Estimated by a model fitted to DFT

With estimated r2SCAN+rVV10, we obtain for CuPd(110) on Ru-ended RuSi(111) (caesium chloride structure) (remark: this method has passed no lab check, and failed one on pairs that react) a separation work of 3.31 J m⁻².
With estimated r2SCAN+rVV10, we obtain for rutile RuO2(101)/hexagonal Be(10-10) an ideal work of separation (W_sep) of 3.93 J m⁻².
With estimated r2SCAN+rVV10, we obtain for Pt(111) bonded to MnP-type PtSi(111) (remark: this method has passed no lab check, and failed one on pairs that react) a separation work of 3.65 J m⁻².
Calculations on monoclinic TiO(20-1)/rock-salt LaBi(100) with estimated r2SCAN+rVV10 yield an ideal work of separation (W_sep) of 1.09 J m⁻².
With estimated r2SCAN+rVV10, we obtain for tetragonal BaO2(110)/monoclinic V2O5(001) an ideal work of separation (W_sep) of 0.56 J m⁻².
Calculations on orthorhombic W2C(101)/rhombohedral MgAl2Se4(0001) with estimated r2SCAN+rVV10 (remark: this method failed a lab check: work of separation) yield an ideal work of separation (W_sep) of 0.96 J m⁻².
With estimated r2SCAN+rVV10, we obtain for cubic CoAl(100)/tetragonal BaSrTi2O6(110) [perovskite (100)] (remark: this method failed a lab check: work of separation) an ideal work of separation (W_sep) of 4.31 J m⁻².
Calculations on rhombohedral NaErS2(10-14)/cubic TiCoSb(110) with estimated r2SCAN+rVV10 yield an ideal work of separation (W_sep) of 1.02 J m⁻².